However they are worded, all statements below give machine-learned estimates of the named method's results, not calculations or measurements. Some random noise has been added.

What does ML-predicted r²SCAN give for the separation energy per unit area (after relaxation, impurity kept on the side that minimizes the energy) of Cu (001) in contact with rock salt-type VN (110) across an interface containing an amount of nitrogen equivalent to 1/3 ML (remark: not checked against measurements)? about 1.49 J/m^2.
Q: What is the ML-predicted r²SCAN+rVV10 relaxed interfacial work of separation for the Cu3Au (111)-on-Co2Si-type Ni2Si (101) interface carrying 7.4e14 fluorine atoms per square centimetre (remark: this method has passed no lab check, and failed one on pairs that react)? A: 0.99 J/m^2.
The relaxed work of separation (cost per unit area of detaching the film, with the impurity on the more favourable face) for W (110) bonded to ZrO2 (110) (polar orthorhombic hafnia type) with 5.4e14 silicon atoms per square centimetre in between (remark: this method failed a lab check: a work of adhesion's change between two substrates), according to ML-predicted r²SCAN+rVV10, is about 1.57 J/m^2.
Next is the Mg (0001)/rock salt-type NbC (001) interface after the addition of 1.2e15 chromium atoms per square centimetre (remark: not checked against measurements), where ML-predicted r²SCAN puts the work of separation (relaxed, with the impurity staying on whichever surface gives the lower energy) at about 2.2 J/m^2.
The ML-predicted r²SCAN value of the work of separation after relaxation for Cd (0001) deposited over 10.4 atoms/nm² of boron on litharge-type SnO (001) (remark: not checked against measurements) is about 0.09 J/m^2.
